Machine-learning estimates, not calculations

## R-3 Mo3Te4(10-11) on Fm-3m Pb(100)
ML-estimated r²SCAN+rVV10 results
work of separation per unit area: 0.7 J/m^2

## face-centered cubic Rh(111)/orthorhombic Cr₃C₂(100)
ML-estimated r²SCAN+rVV10 results
work of separation per unit area: 5.31 J/m^2

## cubic Cu₃VS₄(110)/cubic ScPdSb(110)
ML-estimated r²SCAN+rVV10 results
work of separation per unit area: 1.24 J/m^2

## monoclinic TaSb₂(10-1)/3C-Ag(100)
ML-estimated r²SCAN+rVV10 results
work of separation per unit area: 1.35 J/m^2

## tetragonal Ta₂Se(001)/tetragonal Li₂CN₂(101)
ML-estimated r²SCAN+rVV10 results
remark: this method failed a lab check: work of separation
work of separation per unit area: 0.35 J/m^2

## Cmcm Nb2B3(111) on Fm-3m LaBi(100)
ML-estimated r²SCAN+rVV10 results
work of separation per unit area: 1.59 J/m^2

## cubic Ni₃Ge(100)/α-Co₂Si(001)
ML-estimated r²SCAN+rVV10 results
work of separation per unit area: 4.5 J/m^2

## cubic Cu₃Au(100)/body-centered cubic W(110)
ML-estimated r²SCAN+rVV10 results
work of separation per unit area: 4.72 J/m^2

## Au(111) on top of Ti-terminated Ti₃SiC₂(0001) (312 MAX type)
ML-estimated r²SCAN+rVV10 results
remark: this method has passed no lab check, and failed one on pairs that react
interface separation energy: 4.58 J/m^2

## I41md NbAs(103) on Fd-3m YPt2(110)
ML-estimated r²SCAN+rVV10 results
work of separation per unit area: 2.59 J/m^2

## cubic Ta₃Al₂C(100)/trigonal MgI₂(0001)
ML-estimated r²SCAN+rVV10 results
remark: this method failed a lab check: work of separation
work of separation per unit area: 0.39 J/m^2

## Sb(0001) on top of AlF₃(01−12) (rhombohedral trifluoride type)
ML-estimated r²SCAN+rVV10 results
remark: this method failed a lab check: a work of adhesion's change between two substrates
interface separation energy: 0.23 J/m^2

## face-centered cubic Pd(100)/orthorhombic PbCl₂(001)
ML-estimated r²SCAN+rVV10 results
remark: this method failed a lab check: work of separation
work of separation per unit area: 1.02 J/m^2

## antifluorite K₂Te(111)/orthorhombic perovskite BaTiO₃(010)
ML-estimated r²SCAN+rVV10 results
work of separation per unit area: 0.25 J/m^2

## monoclinic TaAs₂(20-1)/CaCu5-type ThIr₅(10-10)
ML-estimated r²SCAN+rVV10 results
work of separation per unit area: 3.29 J/m^2

## hexagonal MnAs(10-10)/hexagonal Cr₂AlC(0001)
ML-estimated r²SCAN+rVV10 results
work of separation per unit area: 3.18 J/m^2

## tetragonal Ba₃SiO₅(110)/trigonal GeO₂(10-10)
ML-estimated r²SCAN+rVV10 results
work of separation per unit area: 3.32 J/m^2

## L12-ordered CuAu₃(110)/cubic Fe(110)
ML-estimated r²SCAN+rVV10 results
work of separation per unit area: 3.32 J/m^2

## face-centered cubic Rh(100)/cubic CoO(100)
ML-estimated r²SCAN+rVV10 results
remark: this method failed a lab check: work of separation
work of separation per unit area: 1.77 J/m^2

## D019 Ti₃Al(10-10)/tetragonal ZrH₂(101)
ML-estimated r²SCAN+rVV10 results
work of separation per unit area: 2.99 J/m^2

## Pm-3n Nb3Te(111) on P21/c LaVO4(001)
ML-estimated r²SCAN+rVV10 results
remark: this method failed a lab check: work of separation
work of separation per unit area: 1.91 J/m^2

## I4/mcm Nb5Ge3(211) on Pnna GeAsSe(001)
ML-estimated r²SCAN+rVV10 results
remark: this method failed a lab check: work of separation
work of separation per unit area: 1.76 J/m^2

## cubic SiC₂N₄(100)/half-Heusler YPtSb(100)
ML-estimated r²SCAN+rVV10 results
work of separation per unit area: 1.86 J/m^2

## L12-ordered CuAu₃(111)/tetragonal Mo₅Si₃(101)
ML-estimated r²SCAN+rVV10 results
work of separation per unit area: 3 J/m^2

## cubic YIr₂(111)/monoclinic Y₂SiO₅(11-1)
ML-estimated r²SCAN+rVV10 results
remark: this method failed a lab check: work of separation
work of separation per unit area: 1.73 J/m^2

## cubic ZnTe(110)/cubic GeTe(110)
ML-estimated r²SCAN+rVV10 results
work of separation per unit area: 0.64 J/m^2

## Pm-3m SmRh(100) on P-31c Ti3O(10-11)
ML-estimated r²SCAN+rVV10 results
work of separation per unit area: 4.59 J/m^2

## I4/mmm Pt2Si(101) on F-43m AlAs(111)B
ML-estimated r²SCAN+rVV10 results
remark: this method failed a lab check: work of separation
work of separation per unit area: 2.28 J/m^2

## Pbam Ti9Se2(100) on P6222 NbGe2(10-10)
ML-estimated r²SCAN+rVV10 results
work of separation per unit area: 3.86 J/m^2

## body-centered cubic Mo(110)/hexagonal MnBi(10-10)
ML-estimated r²SCAN+rVV10 results
work of separation per unit area: 2.57 J/m^2

## Fm-3m LaBi(100) on Fm-3m Ca(111)
ML-estimated r²SCAN+rVV10 results
work of separation per unit area: 1.18 J/m^2

## orthorhombic Sr₃Sn₂O₇(100)/cubic TiPtGe(110)
ML-estimated r²SCAN+rVV10 results
work of separation per unit area: 1.28 J/m^2